Within ML-r2SCAN+rVV10, the (101) orthorhombic Na3TaTe4 surface (No. 62) is found to have a surface energy γ of 0.3 J/m².

Within ML-DFT (r2SCAN), a neutral Zn vacancy in LaHo5Zn4 (P4/mmm) (Zn-rich) is found to have an E_form of 1.3 eV.

Within ML-r2SCAN+U, Sr2NiTe3O12 (R-3m) is found to have a bulk modulus B_0 of 103 GPa.

Within ML-DFT (r2SCAN), hexagonal BaPd5As2 (No. 189) is found to have a modulus of rigidity (G) of 31 GPa.

P-4m2 AlInP2(100) [zincblende (110)] on F-43m ZnS(100) was studied in ML-r2SCAN+rVV10 with HSE06 band edges, where its valence band offset of AlInP2 with respect to ZnS equals 0.9 eV.

Within ML-DFT (r2SCAN), the (11-20) rhombohedral Li2Ca2Cu3Al12 surface (No. 166) is found to have a surface energy γ of 1.1 J/m².

monoclinic Ba3Zn3Ga (No. 12) was studied in ML-DFT (r2SCAN), where its bulk modulus B_0 equals 24 GPa.

amorphous SiO2/HfO2 with an oxide layer of 50% Al and 50% Na was studied in ML-DFT (r2SCAN) (remark: a learned potential made the glass; this method failed a lab check; the HfO2 is largely crystalline), where its threshold voltage shift equals -0.85 V.